| Compound | Space group | System | Method | Remark | Result |
|---|---|---|---|---|---|
| HfTe3 | P21/m | - | ML-r2SCAN+rVV10 | - | rigidity modulus 20.0 GPa |
| V(110) on LiYF4(101) (scheelite structure) | - | - | ML-r2SCAN+rVV10 with HSE06 band edges | - | Ec − EF at the interface 3.41 eV |
| orthorhombic MgAgZn2 | Cmcm, orthorhombic | neutral magnesium vacancy, Mg-rich | ML-r²SCAN | - | formation enthalpy 1.07 eV |
| CoAl(110) on Mo2N(001) (anti-anatase structure) | - | - | ML-r2SCAN+rVV10 | this method failed a lab check | work of interfacial separation per unit area 3.44 J m-2 |